ML-HSE predicts that MnBa2RbCl8 in P-1 has an estimated band gap of 2.21 eV. ML-HSE06+D3 gives In3Ta3Te4Se8 in P-4 an estimated band gap of 1.46 eV. ML-HSE gives Hf2NiLiRb5O8 in C2/c an estimated band gap of 4.32 eV. ML-HSE predicts that Cu6Mg2Sr12O25 in C2/m has an estimated band gap of 0.00 eV. ML-HSE predicts that C15H10F3GdO2 in P2_1 has an estimated band gap of 3.96 eV. ML-HSE predicts that BaSe3 in C2/m has an estimated band gap of 1.45 eV. ML-HSE gives NiMn2Ta2Se4S3 in Cm an estimated band gap of 0.30 eV. ML-HSE predicts that Ga6Al2Mg3CaSi4N16 in R-3 has an estimated band gap of 4.00 eV. ML-HSE gives In3YSr2 in Ibam an estimated band gap of 0.00 eV. ML-HSE gives Si17H22O5Se in P1 an estimated band gap of 3.75 eV. ML-G0W0 with spin-orbit coupling predicts that CuLu2S2 in C2/m has an estimated band gap of 0.59 eV. ML-HSE predicts that ScPb5NaO12 in C222_1 has an estimated band gap of 1.52 eV. ML-HSE gives CuTmSi2S6 in P-6m2 (remark: 4f levels left out) an estimated band gap of 2.36 eV. ML-HSE gives Be4Te3Se in P-4m2 an estimated band gap of 2.60 eV. ML-HSE gives PtRh5Hf2B in P4/mmm an estimated band gap of 0.00 eV. ML-HSE gives Be6Zn3SeS8 in Imm2 an estimated band gap of 3.89 eV. ML-HSE predicts that Be5CAs2 in P6_3mc has an estimated band gap of 1.01 eV. ML-HSE predicts that Tl2SnAs2O6 in R-3m has an estimated band gap of 3.49 eV. ML-HSE gives RuGaBa2O6 in Fm-3m an estimated band gap of 2.12 eV. ML-HSE gives CaZr3P8O27 in P-4 an estimated band gap of 6.21 eV. ML-HSE gives In8Si4AsP7 in P-1 an estimated band gap of 0.78 eV. ML-HSE predicts that AlNa4TeO6 in C2 has an estimated band gap of 1.06 eV. ML-HSE gives Ga31AgSb8As24 in R3m an estimated band gap of 0.18 eV. ML-HSE predicts that MnB11S12O54 in P1 has an estimated band gap of 2.89 eV. ML-HSE predicts that Sc3Li3Rb4Cs2Br18 in R-3m has an estimated band gap of 4.28 eV. ML-HSE predicts that Rb2Pu3O14Te2 in P-1 has an estimated band gap of 2.77 eV. ML-HSE gives SrZn2TcTaN5 in Cc an estimated band gap of 1.40 eV. ML-HSE gives MgLuLiO3 in P2_1 an estimated band gap of 5.85 eV. ML-HSE predicts that Li24V7O32P in R3 has an estimated band gap of 5.18 eV. ML-HSE gives BiGaY7P7 in I-4m2 an estimated band gap of 0.00 eV. ML-HSE predicts that Au3AgZn in R3m has an estimated band gap of 0.00 eV. ML-HSE06+D3 gives LiTaB2O6 in Pmn21 an estimated band gap of 5.41 eV.